crystal & symmetry & case & theory & remark & result \\
\hline
Sn$_{18}$AsS$_9$N$_2$ & P2$_1$/m & - & ML-DFT-r2SCAN & - & resistivity ρ at 300 K 129 μΩ cm \\
Cs$_4$RuSi (cesium ruthenium silicide) & P4/nmm & - & ML-DFT-r2SCAN & - & K$_0$ 8.0 GPa \\
Ti-Zn-Ga compound TiZn$_3$Ga$_3$ & R$\bar{3}$m & - & ML-r2SCAN, quasi-harmonic to first order & - & average linear CTE at 300 K (r2SCAN) 14.6 ppm/K \\
InGeSe & R$\bar{3}$m & - & ML-r2SCAN+rVV10 & without LO-TO splitting & ω$_{max}$(Γ) 263 1/cm \\
junction between AlAsP (12.5% P) and GaAsP (93.75% P) on a (001) GaAs substrate & - & - & ML-HSE06 with spin–orbit coupling & this method failed a lab check & conduction-band edge of the second layer above that of the first layer 0.00 eV \\
Ba16Zr7VO32 & P4/mmm & - & ML-DFT-HSE06 & - & predicted band-gap energy 3.08 eV \\
LaY$_2$O (lanthanum yttrium oxide) & R$\bar{3}$m & - & ML-DFT-HSE06 & - & predicted band-gap energy 0.00 eV \\
GaSr$_3$NaAs$_2$Te$_2$ & P2$_1$/c & Ru atom occupying a Sr lattice site & ML-r2SCAN with HSE06 band edges & further charges may be stable & E(-/0) - E$_{VBM}$ 1.07 eV \\
CaYAl3O7 & Cmm2 & - & ML-DFT-r2SCAN & - & K$_0$ 123 GPa \\
CsKFe2AsPO8 & P1 & - & ML-r2SCAN, quasi-harmonic to first order & - & average linear CTE at 300 K (r2SCAN) 15.2 ppm/K \\
ScTi$_9$N$_{13}$ (scandium titanium nitride) & Cm & - & ML-DFT-HSE06 & - & optical permittivity ε$_{opt}$ 10.4 \\
Y2Zr2O7 & C2/m & (001) surface, from the bulk band edges & ML-DFT-r2SCAN & - & valence band maximum below the vacuum level 6.72 eV \\
non-crystalline S-Se (35 at.% Se, balance S) & - & - & ML-DFT-HSE06 & a learned potential made the glass & predicted band gap E$_g$ excluding band-tail states 2.87 eV \\
ordered inverse spinel SnZn$_2$O$_4$ & P4$_3$22 & - & ML-DFT-HSE06 & - & predicted band-gap energy 3.27 eV \\
Rb16SrFe7NiI7F48 & I4/mmm & Fe and I on each other's sites, charge: 0 & ML-r2SCAN+U & - & swap energy ΔE$_{swap}$ for two nearby atoms 1.94 eV \\
non-crystalline S-Te-Ge (44 at.% Te and 12 at.% Ge, balance S) & - & - & ML-r2SCAN with HSE06's shift & a learned potential made the glass; this method failed a lab check & predicted optical band gap E$_g$ from the Tauc plot 0.86 eV \\
Hf$_4$Zr$_8$Cr$_3$N$_{15}$ (hafnium zirconium chromium nitride) & Pc & - & ML-DFT-r2SCAN & - & predicted band-gap energy 0.00 eV \\
amorphous La0.6Sr0.4O1.3 on 4H-SiC & - & - & ML-r2SCAN with hybrid band edges & a learned potential made the glass; this method failed a lab check & electron barrier height -0.32 eV \\
FeGe4P4 & P1 & P and Ge on each other's sites, charge: 0 & ML-r2SCAN+rVV10 & - & swap energy ΔE$_{swap}$ for two nearby atoms 0.40 eV \\
non-crystalline S-As-Se (46 at.% As and 7 at.% Se, balance S) & - & - & ML-r2SCAN+D3 & a learned potential made the glass & formation energy E$_f$ -0.04 eV/atom \\
Ca-Al-Zn-Pd compound Ca$_2$Al$_5$Zn$_4$Pd & R3m & - & ML-DFT-r2SCAN & - & K$_0$ 74 GPa \\
amorphous Ta67Ti27Al6 oxide & - & - & ML-DFT-r2SCAN & a learned potential made the glass & total dielectric constant (electronic + ionic) 20.0 \\
junction between Al$_{0.125}$Ga$_{0.875}$As$_{0.5625}$Sb$_{0.4375}$ and In$_{0.8125}$Ga$_{0.1875}$As$_{0.1875}$P$_{0.8125}$ on a (001) GaAs substrate & - & - & ML-HSE06 with spin–orbit coupling & this method failed a lab check & conduction-band edge of the second layer above that of the first layer -0.40 eV \\
CaF (calcium fluoride) & R$\bar{3}$m & - & ML-DFT-r2SCAN & - & K$_0$ 36.8 GPa \\